# Learned estimates of DFT results for known or invented materials (not first-principles results)

| Formula | Space group | Case | Functional | Remark | Result |
|---|---|---|---|---|---|
| Pd7Sb4Th3 | C2/m | - | ML-r2SCAN | - | energy of formation -0.90 eV/atom |
| aluminum zinc calcium oxide glass (Al0.58Zn0.31Ca0.11O1.29) | - | - | ML-r2SCAN with HSE06's shift | a learned potential made the glass; this method failed a lab check | estimated Tauc gap 4.05 eV |
| ordered Ga0.25Al0.75N | Cm | - | ML-r2SCAN | - | static permittivity 8.5 |
| K(110) on SrMoO4(112) (scheelite structure) | - | - | ML-r2SCAN+rVV10 with HSE06 band edges | - | electron barrier 0.31 eV |
| Si30.6Mg7.2O49.8N12.4 glass | - | - | an ML model of a learned potential | - | density 2.52 g/cm³ |
| V3Ge contact to InAlP2(001) | - | - | ML-r2SCAN with HSE06 band edges | this method failed a lab check | electron barrier 1.07 eV |
| YRh2 on c-BN(110) | - | - | ML-r2SCAN | - | interface energy 3.49 J/m² |
| amorphous SiO2/HfO2 gate stack with 75% Ge–25% Eu oxide dipole layer | - | - | ML-r2SCAN | a learned potential made the glass; this method failed a lab check; the HfO2 is largely crystalline | threshold shift -0.176 V |
| AgAuPdRhTe5 | R3m | - | ML-r2SCAN | - | bulk modulus 70 GPa |
| cubic KMgF3(100) on top of cubic C(111), lattice match 2 | - | - | ML-r2SCAN+rVV10 with HSE06 band edges | - | valence offset (film less substrate) -2.06 eV |
| Ge2Pt3Sr | P6/mmm | Ge–Pt antisite pair, charge: 0 | ML-r2SCAN | - | energy to exchange two nearby atoms 1.23 eV |
| AgAlO2 | Pna2_1 | Si-on-Al substitution (SiAl) | ML-HSE06 | further charges may be stable | transition level above valence band (+1/0) 2.41 eV |
| VMn2Ti4 | Immm | - | ML-r2SCAN | - | shear modulus 60 GPa |
| CuZn(110)/single-layer PtS2 junction | - | - | ML-r2SCAN+rVV10 with HSE06 band edges | this method failed a lab check | electron barrier 1.01 eV |
| (021)-oriented AgNiO6Pt2 surface | Cmmm | - | ML-r2SCAN | - | work function 5.92 eV |
| Si1−xSnx (x = 0.0625)/Si1−xGex (x = 0.4375) heterojunction, strained to Ge (110) | - | - | ML-HSE06 + SOC | this method failed a lab check | hole barrier from the first layer into the second -0.13 eV |
| Bi3Se6Y | P2_1/m | - | ML-r2SCAN+rVV10 | - | shear modulus 16.5 GPa |
| Co9NaSi4 | I4/mcm | Na vacancy hopping, path: the easiest | ML-r2SCAN on a learned potential's paths | - | migration barrier 1.18 eV |
| Ag2Hf13Pd5 | P4/mmm | - | ML-r2SCAN | - | estimated band gap 0.00 eV |
| Rh(111) on top of Ta3N5(110) | - | - | ML-r2SCAN+rVV10 with HSE06 band edges | - | electron barrier 0.74 eV |
| CaGe2Zn4 | P1 | - | ML-r2SCAN | - | bulk modulus 67 GPa |
| Cs5F26H2I5 | C2/c | - | ML-r2SCAN | - | estimated band gap 4.73 eV |
| Sb(0001)/single-layer WS2 junction | - | - | ML-r2SCAN+rVV10 | - | unrelaxed work of separation 0.25 J/m² |
| Cu(111) on top of B-terminated HfB2(0001) | - | - | ML-r2SCAN+rVV10 | this method failed a lab check | work of separation 4.08 J/m² |
| amorphous P0.8Y0.2O2.3 on 4H-SiC | - | - | ML-r2SCAN with hybrid band edges | a learned potential made the glass; this method failed a lab check | electron barrier 4.23 eV |
| CoCs2F6Na | Immm | - | ML-r2SCAN+U | without LO-TO splitting | top optical phonon 503 cm-1 |
| cubic SrF2(111)/orthorhombic In4Se3(010) interface | - | - | ML-r2SCAN+rVV10 | this method failed a lab check | work of separation 0.21 J/m² |
| Cu2O2Zn | I4/mmm | Zn monovacancy (VZn) | ML-r2SCAN with HSE06 band edges | further charges may be stable | transition level above valence band (0/-1) 0.32 eV |
| HfO15Sc6Ti2 | R-3c | - | ML-r2SCAN+rVV10 | - | shear modulus 80 GPa |
| BaLa3Pd | Pm-3m | - | ML-r2SCAN | - | plasma frequency 2.65 eV |
| Mg2Nb2NiO8 | C2/c | - | ML-r2SCAN | - | electronic permittivity 4.52 |
| B-La-H-N glass (16 at.% La, 15 at.% H and 6 at.% N, balance B, mass density 2.463 g cm⁻³) | - | - | ML-r2SCAN+rVV10 | a learned potential made the glass | formation energy -0.37 eV/atom |